| compound | functional | remark | formation energy [eV/atom] |
|---|---|---|---|
| a-W15Ag7Si28Se50 | ML-r2SCAN+rVV10 | a learned potential made the glass | -0.26 |
| a-W0.54Ta0.3Hf0.16O2.058N0.421 | ML-r2SCAN+rVV10 | a learned potential made the glass | -2.40 |
| amorphous 64.2HfO2·13.9Al2O3·7.3La2O3·14.5ZrO2 | ML-r2SCAN+rVV10 | a learned potential made the glass | -3.64 |
| amorphous Si14Te56Se30 | ML-r2SCAN+rVV10 | a learned potential made the glass | -0.06 |
| amorphous 28.6Ga2O3·21.8P2O5·39.1ZnO·10.5MgO | ML-r2SCAN+rVV10 | a learned potential made the glass | -2.20 |
| a-Ge16Sb35Te15S34 | ML-r2SCAN+rVV10 | a learned potential made the glass | -0.08 |
| amorphous H38N24Si28B10 at 2.419 g/cm³ | ML-r2SCAN+rVV10 | a learned potential made the glass | -0.36 |
| a-Hf50B46H4 (ρ = 2.327 g/cm³) | ML-r2SCAN+rVV10 | a learned potential made the glass | -0.37 |
| a-Hf0.86Mg0.07Al0.07O0.948N0.632 | ML-r2SCAN+rVV10 | a learned potential made the glass | -2.82 |
| amorphous 41Nb2O5·29.9Ga2O3·29.1SiO2 | ML-r2SCAN+rVV10 | a learned potential made the glass | -2.59 |
| amorphous La85Ni15 oxynitride with 65% N | ML-r2SCAN+rVV10 | a learned potential made the glass | -2.03 |
| Zr29Ta27Cu26Co18 metallic glass | ML-r²SCAN | a learned potential made the glass | 0.03 |
| amorphous 53.8La2O3·27.7TiO2·18.5HfO2 | ML-r2SCAN+rVV10 | a learned potential made the glass | -3.69 |
| W74Ti26 metallic glass | ML-r²SCAN | a learned potential made the glass | 0.30 |
| amorphous 78SiO2·11.6P2O5·10.4Al2O3 | ML-r2SCAN+rVV10 | a learned potential made the glass | -2.86 |
| amorphous 79.5SiO2·15.7La2O3·4.8Al2O3 | ML-r2SCAN+rVV10 | a learned potential made the glass | -3.22 |
| a-Si68N32 (ρ = 2.800 g/cm³) | ML-r2SCAN+rVV10 | a learned potential made the glass | -0.42 |
| amorphous B52Na30Si18 oxide | ML-r2SCAN+rVV10 | a learned potential made the glass | -2.57 |
| a-Ga33Si43Se24 | ML-r2SCAN+rVV10 | a learned potential made the glass | -0.13 |
| a-Ba58P42 (ρ = 2.710 g/cm³) | ML-r2SCAN+rVV10 | a learned potential made the glass | -0.94 |
| a-Co31Ga29Se21S19 | ML-r2SCAN+rVV10 | a learned potential made the glass | -0.35 |
| amorphous Si65Mg32B3 oxide | ML-r2SCAN+rVV10 | a learned potential made the glass | -2.96 |
| a-Si24C19N41H16 (ρ = 2.335 g/cm³) | ML-r2SCAN+rVV10 | a learned potential made the glass | -0.58 |
| Fe81Y19 metallic glass | ML-r²SCAN | a learned potential made the glass | 0.12 |
| amorphous 77In2O3·17.7SiO2·5.3ZnO | ML-r2SCAN+rVV10 | a learned potential made the glass | -1.91 |
| Mo53W25Ta22 metallic glass | ML-r²SCAN | a learned potential made the glass | 0.30 |
| amorphous 56.8TeO2·20Nb2O5·9Bi2O3·14.2CaO | ML-r2SCAN+rVV10 | a learned potential made the glass | -1.97 |
| a-As22Te67S11 | ML-r2SCAN+rVV10 | a learned potential made the glass | 0.10 |
| a-Ge65Si35 | ML-r²SCAN | a learned potential made the glass | 0.21 |
| a-Co67W16O6H11 (ρ = 2.362 g/cm³) | ML-r2SCAN+rVV10 | a learned potential made the glass | 0.21 |
| a-Si7Sb46Te25S22 | ML-r2SCAN+rVV10 | a learned potential made the glass | -0.10 |
| amorphous Al79Li21 oxide | ML-r2SCAN+rVV10 | a learned potential made the glass | -3.10 |